Surrogate-model predictions

| Formula | Method | Remark | Work of separation [J/m²] |
|---|---|---|---|
| hexagonal Zr5Al3C (10-11)/hexagonal CuS (0001) stack | surrogate r2SCAN+rVV10 | - | 3.14 |
| skutterudite IrAs3 (100)/tetragonal Ba2ZnN2 (001) stack | surrogate r2SCAN+rVV10 | - | 1.27 |
| P6/mmm YGa2(10-11) on I4/mmm Hf3Te2(001) | surrogate r2SCAN+rVV10 | - | 0.65 |
| P42/mnm MoO2(101) on R-3m Ba3P2O8(0001) | surrogate r2SCAN+rVV10 | this method failed a lab check: work of separation | 0.6 |
| orthorhombic Mo2C (101)/tetragonal YPO4 (100) stack | surrogate r2SCAN+rVV10 | this method failed a lab check: work of separation | 1.32 |
| P4/mmm Sr2Nb5O9(001) on P4/mmm NbRu(101) | surrogate r2SCAN+rVV10 | - | 2.16 |
| hexagonal ScTe (10-13)/tetragonal FePt (100) stack | surrogate r2SCAN+rVV10 | - | 3.17 |
| cubic TiC (100)/cubic FeRh (111) stack | surrogate r2SCAN+rVV10 | - | 3.42 |